formula; theory; remark; interfacial work of separation [J m⁻²]
Cd(0001) on Ti-ended TiB2(0001) (aluminium diboride structure); ML-r2SCAN+rVV10; this method failed a lab check; 3.02
Pt(111) on a Ti2N(110) (anti-rutile type) substrate; ML-r2SCAN+rVV10; this method failed a lab check; 4.79
Hf(0001) on ZnWO4(010) (wolframite structure); ML-r2SCAN+rVV10; this method failed a lab check; 2.74
Pt(001) on a B-terminated NbB2(0001) (aluminium diboride type) substrate; ML-r2SCAN+rVV10; this method failed a lab check; 4.50
Zn(0001) on a SrSnO3(001) (orthorhombic perovskite type) substrate; ML-r2SCAN+rVV10; this method failed a lab check; 0.93
CuAu(101) on a Mg-terminated KMgF3(001) (cubic perovskite type) substrate; ML-r2SCAN+rVV10; this method failed a lab check; 0.51
Pb(111) on a GeO2(100) (rutile structure) substrate; ML-r2SCAN+rVV10; this method failed a lab check; 0.42
Ir(111) on a B-terminated HfB2(0001) (aluminium diboride type) substrate; ML-r2SCAN+rVV10; this method failed a lab check; 4.85
Os(0001) on a MoSi-terminated Mo5Si3(110) (W5Si3 type) substrate; ML-r2SCAN+rVV10; this method failed a lab check; 5.17
Sb(0001) on an YF3(001) (β-YF3 type) substrate; ML-r2SCAN+rVV10; this method failed a lab check; 0.30
Al(111) on a W2C(101) (ζ-Fe2N type) substrate; ML-r2SCAN+rVV10; this method failed a lab check; 3.41
La(001) on an Al-terminated Ti3AlC2(0001) (312 MAX type) substrate; ML-r2SCAN+rVV10; this method failed a lab check; 2.21
Pt(001) on a TiSi(001) (FeB type) substrate; ML-r2SCAN+rVV10; this method failed a lab check; 4.94
Ba(110) on a HfN(001) (rock salt type) substrate; ML-r2SCAN+rVV10; this method failed a lab check; 1.13
Os(0001) on a Nb2C(01−11) (anti-CdI2 type) substrate; ML-r2SCAN+rVV10; this method failed a lab check; 4.80
Tl(0001) on a KMgF3(110) (cubic perovskite type) substrate; ML-r2SCAN+rVV10; this method failed a lab check; 0.32
Sb(0001) on an Y2O3(110) (bixbyite type) substrate; ML-r2SCAN+rVV10; this method failed a lab check; 0.46
Mo(110) on an AlN(11−20) (wurtzite type) substrate; ML-r2SCAN+rVV10; this method failed a lab check; 2.63
Rh(111) on a PbWO4(101) (scheelite type) substrate; ML-r2SCAN+rVV10; this method failed a lab check; 0.87
W(110) on a W2B(101) (CuAl2 type) substrate; ML-r2SCAN+rVV10; this method failed a lab check; 5.72
Bi(0001) on a TiB(101) (FeB type) substrate; ML-r2SCAN+rVV10; this method failed a lab check; 1.42
TiN(001) on a B-terminated NbB2(0001) (aluminium diboride type) substrate; ML-r2SCAN+rVV10; this method failed a lab check; 2.32
CuPd(110) on a MgWO4(010) (wolframite type) substrate; ML-r2SCAN+rVV10; this method failed a lab check; 0.79
Li(110) on NaTaO3(120) (orthorhombic perovskite structure); ML-r2SCAN+rVV10; this method failed a lab check; 1.26